Learned estimates of DFT results for real and hypothetical materials (not first-principles results).

amorphous Ga-Sr-O-N (cation ratio Ga:Sr = 97:3, N/(N+O) = 0.33); ML-hybrid DFT (HSE06) (remark: a learned potential made the glass); estimated energy gap including band tails 3.2 eV
amorphous ZrTaMgOx (Zr:Ta:Mg = 54:28:18); ML-r2SCAN with HSE06's shift (remark: a learned potential made the glass; this method failed a lab check); estimated Tauc gap 5.0 eV
(010) K4CdW3O12 surface [P-1], from the bulk band edges; ML-DFT (r2SCAN); IP 6.0 eV
MgGeO3 [R-3c], oxygen-site chlorine, optimal growth conditions for forming the defect; ML-r2SCAN with HSE06 band edges (remark: further charges may be stable); midgap formation energy 2.6 eV